# ML estimates for known or invented materials (not calculations)

We ran ML-r²SCAN on the (10-11) surface of Sc2Au4ZnAl [P-3m1, trigonal] and found that its γ_surf is 1.37 J m⁻².
When Gd2OSe2 [P4/nmm, tetragonal] is calculated with ML-r2SCAN+rVV10, the bulk elastic modulus is 82 GPa.
We ran ML-r²SCAN on the (110) surface of Ag3Te6Ir10Au5 [P-4m2, tetragonal] and found that its E_vac − EF is 4.70 eV.
When KMnO2 [P21/m] is calculated with ML-HSE06, the estimated band gap Eg is 3.79 eV.
When Fm-3m Cu (100) on a Cmcm InVO4 (010) substrate is calculated with ML-r2SCAN+rVV10 with HSE06 band edges (remark: this method failed a lab check), the electron barrier height is 1.33 eV.
When P41212 Ti5Si4 (001) on a P-31m PbSb2O6 (10-12) substrate is calculated with ML-r2SCAN+rVV10 with HSE06 band edges (remark: this method failed a lab check), the electron barrier height is 0.35 eV.
When the (001) surface of La4Nb3C5 [C2/m, monoclinic] is calculated with ML-r²SCAN, the E_vac − EF is 2.68 eV.
We ran ML-PBEsol+U on Ba3AlO6 [C2/m] and found that its high-frequency dielectric constant is 4.15.
We ran ML-r²SCAN on TaNi2Ga on Si(111) and found that its γ_int is 0.19 J m⁻².
We ran ML-r2SCAN+rVV10 on C10H7BrN2O2 [P-1, triclinic] and found that its average electron effective mass is 6.4 m₀.
We ran ML-HSE06 on TiPb2 [P6222, hexagonal] and found that its formation energy is 0.01 eV atom⁻¹.
When Tl2SnB2C7N8 [P-1, triclinic] is calculated with ML-r²SCAN, the formation energy is 0.03 eV atom⁻¹.